At the ML-r2SCAN meta-GGA level, Zr6BiMo2C7 in P4/nmm, No. 129 shows an interband ε_2 at 3 eV of 13.6.
According to ML-r2SCAN meta-GGA, IrPdIn6 in P4/mmm, No. 123 has an interband ε_2 at 3 eV of 12.7.
According to ML-r2SCAN meta-GGA, WPt2Au in I-4m2, No. 119 has an interband ε_2 at 3 eV of 26.0.
According to ML-r2SCAN meta-GGA, Fe5Rh2Bi in I4/mmm, No. 139 has an interband ε_2 at 3 eV of 15.8.
At the ML-r2SCAN meta-GGA level, MgNi21Pt42Ag8 in P3m1, No. 156 shows an interband ε_2 at 3 eV of 11.7.
At the ML-r2SCAN meta-GGA level, Pd2MnIn in P4/mmm, No. 123 shows an interband ε_2 at 3 eV of 10.5.
At the ML-r2SCAN meta-GGA level, La2Zr2Sb3P3Rh8 in Imma, No. 74 shows an interband ε_2 at 3 eV of 14.8.
At the ML-r2SCAN meta-GGA level, La5Rh2Ge5 in C2/m, No. 12 shows an interband ε_2 at 3 eV of 12.3.
At the ML-r2SCAN meta-GGA level, Ca2Pd2Bi in Fdd2, No. 43 shows an interband ε_2 at 3 eV of 9.8.
According to ML-r2SCAN meta-GGA, BiSc3Nb2 in P63/mmc, No. 194 has an interband ε_2 at 3 eV of 15.9.
According to ML-r2SCAN meta-GGA, Ag3S2 in Cm, No. 8 has an interband ε_2 at 3 eV of 4.73.
At the ML-r2SCAN meta-GGA level, RhCuZn6 in Pmm2, No. 25 shows an interband ε_2 at 3 eV of 14.3.
At the ML-r2SCAN meta-GGA level, Mn4InAlC2 in P-6m2, No. 187 shows an interband ε_2 at 3 eV of 15.5.
According to ML-r2SCAN meta-GGA, Rh2Dy5Au5 in C2/m, No. 12 has an interband ε_2 at 3 eV of 10.9.
At the ML-r2SCAN meta-GGA level, Co2RuIr in I-4m2, No. 119 shows an interband ε_2 at 3 eV of 22.8.
According to ML-r2SCAN+rVV10, Cu4SnTe4 in R3m has an interband ε_2 at 3 eV of 10.5.
At the ML-r2SCAN meta-GGA level, Y3Ge3Te2Ir3Pd4 in P3m1, No. 156 shows an interband ε_2 at 3 eV of 11.4.
According to ML-r2SCAN meta-GGA, Mg5TaSn2 in P-4m2, No. 115 has an interband ε_2 at 3 eV of 18.9.
At the ML-r2SCAN meta-GGA level, MgSnZn3 in P21/m shows an interband ε_2 at 3 eV of 12.9.
According to ML-r2SCAN meta-GGA, ScCoSi in P-62m, No. 189 has an interband ε_2 at 3 eV of 15.3.
According to ML-r2SCAN meta-GGA, AlZrPt4Cu2 in P422 has an interband ε_2 at 3 eV of 16.9.
According to ML-r2SCAN meta-GGA, Ca3Pd3Au in Cmcm has an interband ε_2 at 3 eV of 7.9.
According to ML-r2SCAN meta-GGA, SnBa2Cu2Al7 in R-3m, No. 166 has an interband ε_2 at 3 eV of 15.3.
At the ML-r2SCAN meta-GGA level, La4Mg6Al3Ir2Pd in Pnma, No. 62 shows an interband ε_2 at 3 eV of 10.8.